Surrogate-model predictions

formula; space group; case; functional; remark; result
zinc-blende ZnSe; -; Al_Zn substitutional defect immediately neighbouring the P-on-Zn substitution; ML-estimated HSE06; -; stabilization energy of the pair in Al_Zn(+1) + P_Zn(+1) → Al_Zn–P_Zn(+2) -0.15 eV
TaC; -; Mg on the C site paired with a C vacancy, rock-salt; estimated r2SCAN; -; long-range migration barrier 4.16 eV
α-quartz SiO2; -; missing O atom paired with an extra, interstitial K atom; ML-HSE06; -; binding energy of the pair in charge state +1 0.15 eV
zinc-blende GaAs; -; single Ge atom replacing Ga with the As-on-Ga substitution as its nearest neighbour; ML-HSE06; -; binding energy of the +2 complex -0.25 eV
SiC; F-43m; Fe on interstitial sites [+1], 3C; surrogate r2SCAN; -; long-range migration barrier 2.44 eV
wurtzite ZnO; P63mc; Cu_Zn-Nb_Zn pair; ML-HSE06; -; binding energy (positive if they attract) (Cu_Zn(0) + Nb_Zn(+1) + e⁻ → Cu_Zn–Nb_Zn(0)) 0.6 eV
β-Si3N4; P63/m; Ge on Si's site next to Ta on Si's site; ML-estimated HSE06; -; pair binding energy (Ge_Si(-2) + Ta_Si(-1) → Ge_Si–Ta_Si(-3)) 0.07 eV
wurtzite GaN; -; nearest-neighbor pair of a V_N vacancy and magnesium substituting for gallium; surrogate HSE06; shallow levels aren't counted; thermodynamic charge transition level (+2/0) from the valence band 0.77 eV
silicon; -; interstitial Y atoms [+1]; surrogate r2SCAN; -; migration barrier 1.69 eV
ZB InP; -; arsenic at a phosphorus site next to copper in place of one indium atom; estimated HSE06; shallow levels aren't counted; (0/-1) level measured from the valence band maximum 0.32 eV
rhombohedral LaAlO3; -; Cr on interstitial sites [+2]; ML-estimated HSE06; -; migration energy 1.58 eV
germanium; -; Na_i-Na_i pair; ML-estimated HSE06; shallow levels aren't counted; +2/0 ionization level above the VBM 0.64 eV
AlN; P63mc; interstitial rhenium diffusion, wurtzite, charge 0; estimated r2SCAN; -; activation energy for migration 1.48 eV
fluorite CaF2; -; nearest-neighbor pair of a V_Ca vacancy and Al substituting for Ca; estimated HSE06; shallow levels aren't counted; transition level above valence band (+1/0) 1.4 eV
monoclinic Ga2O3; -; La on Ga's site next to interstitial Fe; ML-HSE06; -; binding energy for E_F pinned at the host's own trapped hole's level -0.17 eV
corundum (Al2O3); -; Ag at a site normally held by Al directly beside Mg on the Al sublattice; ML-estimated HSE06; -; binding energy (positive if they attract) (Ag_Al(0) + Mg_Al(0) → Ag_Al–Mg_Al(0)) 0.63 eV
polar orthorhombic HfO2; -; carbon on the oxygen site beside beryllium in place of one hafnium atom; ML-estimated HSE06; shallow levels aren't counted; position of the +2/0 level above the VBM 3.69 eV
rutile SnO2; -; complex of B replacing a Sn atom and N on the O site; surrogate HSE06; shallow levels aren't counted; E(+2/-1) − E_VBM 1.78 eV
Si2N2O; Cmc21; Lu substituting for Si beside I substituting for O; estimated HSE06; -; binding energy (positive if they attract) (I_O(+1) + Lu_Si(+1) → I_O–Lu_Si(+2)) 2.2 eV
argutite (GeO2); -; nearest-neighbor pair of an extra, interstitial fluorine atom and barium substituting for germanium; ML-predicted HSE06; shallow levels aren't counted; 0/-1 charge-state transition energy above the VBM 1.03 eV
tetragonal SrTiO3; -; Sb_Sr-Te_O complex; ML-HSE06; -; binding energy (attraction positive) for Sb_Sr(-1) + Te_O(0) → Sb_Sr–Te_O(-1) 0.64 eV
zinc-blende GaP; -; Nb on Ga's site next to interstitial F; ML-predicted HSE06; -; fixed-charge binding energy for Nb_Ga(+1) + F_i(-1) → Nb_Ga–F_i(0) 0.78 eV
SiGe, ordered as zinc blende (the real alloy is random); -; extra, interstitial carbon atom paired with an extra, interstitial chromium atom; ML-predicted HSE06; shallow levels aren't counted; +1/0 thermodynamic level (from VBM) 0.29 eV
CdTe; -; Co interstitial in charge state +3, zinc-blende; surrogate r2SCAN; -; long-range migration barrier 0.78 eV